| Formula | Space group | Case | Functional | Remark | Result |
|---|---|---|---|---|---|
| Pd3Cr on amorphous SiO2 | - | - | ML-DFT-r2SCAN | a learned potential made the glass | unrelaxed work of separation 0.53 J m⁻² |
| In₂SnTe | I4̄2d, tetragonal | - | ML-HSE06+D3 | - | predicted Eg 0.29 eV |
| NiMn₃V₂(PO₄)₆ | R3, rhombohedral | - | ML-r²SCAN+U | - | electron effective mass m* 13.2 m_0 |
| Li10Lu10O19 | C2 | at 300 K | ML-DFT-r2SCAN | - | lattice thermal conductivity κ_pure of isotopically pure material 2.73 W/(m·K) |
| melt-quenched amorphous Sn₄₁Mg₅₉ | - | - | ML-r²SCAN with HSE06's shift | a learned potential made the glass; this method failed a lab check | predicted Tauc gap energy ET 1.37 eV |
| V₂Sb₂S₇ | Cmce, orthorhombic | - | ML-DFT-HSE06 | - | predicted Eg 1.09 eV |
| Mg₂Y/Ge (100) interface | - | - | ML-r²SCAN with HSE06 band edges | this method failed a lab check | barrier height ΦBn 0.27 eV |
| Be₂PtO₄ | Cmmm, orthorhombic | (201) face, from the bulk band edges | ML-DFT-r2SCAN | - | ionization potential (IP) 6.42 eV |